Estimates, from a fitted model

For each compound: ML-estimated forbidden gap [electronvolts]; ML-estimated fusion temperature [K]; ML-estimated bulk modulus B [GPa]; ML-estimated thermal conductivity [W/(m K)]; ML-estimated enthalpy of formation ΔH_f [eV/atom]
Bi4MgS7 (P-3m1, #164): 0.93, 1113, 47.7, 0.89, -0.53
Ba1.99Sr0.01InYS5 (Cmc21, #36): 2.98, 1561, 51, 0.99, -2.0
Br3GaO9: 4.85, 563, 25.8, 1.94, -0.33
Br2F4Rb2Zr (Fm-3m, #225): 4.84, 989, 18.9, 1.04, -3.1
Cs6P4Pb3S16: 2.59, 998, 16.4, 0.51, -0.9
Fe0.06Ba1.94AlSbSe5: 1.68, 1176, 38.6, 0.54, -1.4
Cr2S6SnTi: 0.52, 1307, 56, 1.28, -1.0
Mg4SiO6: 7.89, 2172, 141, 7.2, -3.2
Ag3Cr2Ga3Se6Te3: 0.99, 1050, 46.9, 0.52, -0.49
Fe2Nb2PbS9: 0.91, 1177, 47.5, 1.67, -0.8
BrS4Ta3: 0.60, 1630, 59, 3.85, -1.2
Na7Nb3Se11: 2.05, 945, 21.7, 0.91, -1.1
LuSrMn2O5: 1.28, 1983, 133, 2.89, -2.8
CsCoS6: 1.77, 780, 17.4, 1.41, -0.54
Sb2S0.06Se2.94: 1.15, 846, 29.9, 0.86, -0.26
Mn(BiO2)2 (P42/mbc): 2.20, 1232, 54, 2.04, -1.5
B0.01Ga0.99As: 1.41, 1428, 76, 22.9, -0.40
Ca2CrO6Re: 0.32, 2015, 181, 4.02, -2.6
TlSbP2S6: 2.30, 782, 20.2, 0.81, -0.38
Ag2Bi2MnS9Zn4: 1.49, 1172, 55, 0.72, -0.62
Cs2O7SrV2: 3.33, 1251, 34.5, 1.29, -2.6
TbSe2.75O0.25: 0.98, 1394, 59, 6.2, -1.5
Yb0.04Sn3Ir1.96Se3: 0.43, 1476, 108, 6.7, -0.56
Cl6EuRb3: 2.99, 979, 16.4, 1.08, -2.3